Estimated by a model fitted to DFT

According to estimated DFT-HSE06, C on O's site next to Sn on Hf's site in HfO2 in Pca21 (remark: shallow levels aren't counted) has a (4+/6+) defect level above the top of the valence band of 1.9 eV.